ML-r2SCAN+U predicts that the (01-12) facet of SrBiSbFeO6 (R3) has a specific surface energy of 0.82 J/m2.
ML-r2SCAN+rVV10 gives La5MgGa3Ge7 (Imm2) a bulk modulus B of 70 GPa.
ML-r2SCAN predicts that the (100) facet of GeInGaTe4 (I-4) has an ionisation energy of 5.17 eV.
ML-RPBE predicts that the (111) facet of FeNi3 (Pm-3m) has a ΔE_ads(OOH) at the RPBE level of 3.22 eV.
ML-r2SCAN+rVV10 gives Ga2AlSe3 (C2/m) (remark: without LO-TO splitting) a highest phonon wavenumber at q = 0 (without LO–TO splitting) of 423 cm⁻¹.
ML-r2SCAN+rVV10 with HSE06 band edges predicts that antisite zinc on the silver sublattice (Zn_Ag) in AgZn2InS4 (I-42m) (remark: further charges may be stable) has a (+1/0) CTL above the VBM of 2.16 eV.
ML-r2SCAN+rVV10 predicts that Zn2WSi (Cmmm) has a modulus of rigidity (G) of 92 GPa.
ML-BEEF-vdW, on RPBE's structures gives the (121) facet of Ge4Y (I4/m) a BEEF-vdW oxygen adsorption energy E_ads of -0.73 eV.
ML-r2SCAN+rVV10 predicts that Ca2SnSe4 (P-62m) (remark: without LO-TO splitting) has a highest phonon wavenumber at q = 0 (without LO–TO splitting) of 258 cm⁻¹.
ML-r2SCAN with hybrid band edges gives a-Hf0.6Tb0.4O1.31N0.33 in contact with GaN (remark: a learned potential made the glass; this method failed a lab check; 4f levels left out) a conduction band offset (barrier for electrons) of 1.35 eV.
an ML model of the study of a defect (r2SCAN, against HSE06's band edges) gives hydrogen at an interstitial site (H_i) in BP (F-43m) (remark: further charges may be stable) an energy of formation of the defect with the Fermi energy at the gap centre, in the growth limit that favours it of 3.35 eV.
an ML model of the study of a defect (r2SCAN, against HSE06's band edges) gives interstitial Cl in Ag2CuPS4 (I-4) (remark: further charges may be stable) an energy of formation of the defect with the Fermi energy at the gap centre, in the growth limit that favours it of 2.09 eV.
ML-r2SCAN predicts that In as a dilute alloying solute in Al has a solution energy referenced to the solute's elemental chemical potential of 0.82 eV.
ML-DD-RSH-CAM gives substitutional oxygen on the sulfur site (O_S) in Cu2Al2TeS3 (C2) (remark: further charges may be stable) a (0/−1) CTL above the VBM of 2.48 eV.
ML-RPBE predicts that the (100) surface of Co5GeSi (P4/mmm) has a ΔE_S (RPBE) of -1.99 eV.
ML-HSE06 gives the (011) facet of Ba3(HfO3)Cl4 (Pnma) (from the bulk band edges) an ionisation energy of 6.60 eV.